Rough figures, taken from calculations and perturbed at random

formula & symmetry & system & method & remark & result \\
\hline
AlAs & F-43m & Sb(i) [+1], zinc-blende & approximate HSE06 & - & migration barrier (in all three dimensions) 1.29 eV \\
diamond cubic Si & Fd-3m & substitutional N on the Si sublattice beside N substituting for Si & approximate HSE06 & - & energy gain upon N_Si(0) + N_Si(0) → N_Si–N_Si(0) 2.57 eV \\
β-Si3N4 & - & substitutional B on the Si site immediately neighbouring the C_N substitutional defect & approximate HSE06 & - & pair binding energy at total charge +1 1.09 eV \\
InP & F-43m & O interstitial with charge 0, zinc-blende & approximate r2SCAN & - & migration barrier (in all three dimensions) 2.31 eV \\
SrTiO3 & I4/mcm & mobile interstitial Ag in charge state +1, tetragonal & approximate HSE06 & - & hopping barrier for long-range diffusion (in all three dimensions) 1.42 eV \\
4H-carborundum & - & silicon-site vanadium adjacent to a fluorine interstitial defect & approximate HSE06 hybrid DFT & - & Eb (vanadium(Si)^{•} + F(i)^{•} ⇌ (vanadium(Si)-F(i))^{••}, > 0 is attractive) 0.88 eV \\
ZrSiO4 & I41/amd & V_O defect with a vacancy on the O sublattice as its nearest neighbour & approximate HSE06 & - & binding energy associated with v_O(+2) + v_O(+2) → v_O–v_O(+4) 0.89 eV \\
Y2O3 & Ia-3 & Ga hopping via vacancies, bixbyite, on Y's site, paired with a vacancy of Y, charge -3 & approximate r2SCAN & - & migration energy (in all three dimensions) 2.2 eV \\
Hf0.5Zr0.5O2 in hafnia's polar orthorhombic form, with Hf and Zr in alternate (001) planes & - & Mg on Hf's site next to Ta on Hf's site & approximate HSE06 & the host may rearrange around Mg_Hf–Ta_Hf(+1) & ε(+1/0) above the valence band maximum 0.5 eV \\
CuAu-I ordered InGaAs2 & P-4m2 & Be_Ga-C_As pair, an ordered alloy & approximate HSE06 & - & energy lowering upon pairing, Be_Ga(-1) + C_As(-1) → Be_Ga–C_As(-2) -0.51 eV \\
α-Al2O3 & - & nearest-neighbour configuration of the O monovacancy and one Si atom in place of a host Al atom & approximate HSE06 & Si_Al–v_O can rearrange into a lower defect & +1/-1 transition level relative to the CBM (downward) 1.59 eV \\
baddeleyite-type HfO2 & - & Ti occupying one Hf site as a nearest neighbour of the Hf monovacancy & approximate HSE06 & Ti_Hf–v_Hf(-4) may not be converged; Ti_Hf–v_Hf can rearrange into a lower defect; v_Hf(-4) may not be converged & binding energy (positive if they attract) (Ti_Hf(0) + v_Hf(-4) → Ti_Hf–v_Hf(-4)) 0.64 eV \\
wurtzite AlN & - & Ge substituting for Al next to an O_N substitution & approximate HSE06 & - & +2/0 level, VBM-referenced 3.02 eV \\
zinc-blende GaP & - & Cd_Ga substitution next to substitutional Te on the P sublattice & approximate HSE06 & - & binding energy (positive if they attract) (Cd_Ga(-1) + Te_P(+1) → Cd_Ga–Te_P(0)) 0.54 eV \\
rutile SnO2 & - & Zn replacing a Sn atom beside Sb in place of one Sn atom & approximate HSE06 & - & binding energy (positive if they attract) (Sb_Sn(+1) + Zn_Sn(+1) → Sb_Sn–Zn_Sn(+2)) -0.2 eV \\
2H-MoS2 & P63/mmc & 1NN complex of substitutional Re on the Mo site with substitutional Cl on the S site & approximate HSE06 & the donor level of Re_Mo is probably too deep & binding energy, neutral complex from neutral partners 0.75 eV \\
alpha-SnO & P4/nmm & nearest-neighbor pair of a vacancy on the tin site and nitrogen on the oxygen site & approximate HSE06 & - & binding energy for E_F pinned at the conduction band's bottom -1.15 eV \\
fcc Ir & - & Zn_Ir with a neighbouring V_Ir & approximate r2SCAN & - & energy barrier for diffusion (excluding formation) (in all three dimensions) 2.59 eV \\
cubic Sc2O3 & Ia-3 & vacant O site beside an O vacancy & approximate HSE06 & - & binding energy (positive if they attract) (v_O(0) + v_O(0) → v_O–v_O(0)) -0.12 eV \\
C & Fd-3m & substitutional Sn on the C site as a nearest neighbour of substitutional Mg on the C site & approximate HSE06 & - & ε(+2/+1) above the valence band maximum -0.02 eV \\
BeO & P63mc & Ga interstitial with charge +1, wurtzite & approximate r2SCAN & - & migration enthalpy (within the (0 0 1) plane) 1.66 eV \\
La2O3 & P-3m1 & interstitially diffusing Na, q = +1, hexagonal & approximate r2SCAN & - & energy barrier for diffusion (excluding formation) (within the (0 0 1) plane) 2.21 eV \\
zinc-blende GaSb & - & complex of Ga occupying one Sb site and the V_Sb defect at nearest-neighbour separation & approximate HSE06 & Ga_Sb–v_Sb(-3) can rearrange into a lower defect; the host may rearrange around Ga_Sb–v_Sb(-3); Ga_Sb–v_Sb can rearrange into a lower defect; v_Sb(-1) can rearrange into a lower defect; v_Sb can rearrange into a lower defect & pair binding energy at total charge -3 0.41 eV \\
monoclinic ZrO2 & P21/c & complex of substitutional Al on the Zr site and a single N atom replacing O at nearest-neighbour separation & approximate HSE06 & - & complex binding energy with E_F at mid-gap -0.56 eV \\
wurtzite GaN & - & nearest-neighbour pair of interstitial F and Al on the Ga sublattice & approximate HSE06 & Al_Ga–F_i can rearrange into a lower defect; F_i can rearrange into a lower defect & binding energy when E_F lies at the conduction band's bottom 0.73 eV \\
cubic BN & - & Be_B substitution paired with a vacancy on the N site & approximate HSE06 & v_N can rearrange into a lower defect & binding energy with the Fermi level at mid-gap 1.69 eV \\
fluorite CaF2 & - & La on Ca's site next to a vacancy of F & approximate HSE06 & - & complex binding energy, La_Ca(+1) + v_F(-1) → La_Ca–v_F(0) 0.79 eV \\
germanium & - & +1 state of interstitially diffusing Li & approximate HSE06 & - & long-range migration barrier (in all three dimensions) 0.71 eV \\
InGaZnO4 & P2/m & nearest-neighbor pair of the Ga vacancy and N replacing an O atom, an ordered alloy & approximate HSE06 & the host may rearrange around N_O–v_Ga(+2); the host may rearrange around N_O–v_Ga(+1) & ε(+2/+1) − E_V 2.47 eV \\
SiGe, ordered as zinc blende (the real alloy is random) & - & substitutional As on the Si sublattice paired with a H_i interstitial & approximate HSE06 & As_Si–H_i can rearrange into a lower defect & binding energy for As_Si(+1) + H_i(+1) → As_Si–H_i(+2) -0.43 eV \\
YOF & R-3m & interstitially diffusing As, q = -1, rhombohedral & approximate r2SCAN & The lowest form's or the saddle's largest moves, in the smaller cell and then in HSE06, add up to over 0.8 Å, so HSE06's value is less sure & migration energy (in all three dimensions) 1.27 eV \\
hafnon, HfSiO4 & - & S on the O site paired with a O vacancy in charge state 0 & approximate r2SCAN & At the highest saddle the closed shell isn't the lowest electronic state & hopping barrier for long-range diffusion (in all three dimensions) 4.04 eV \\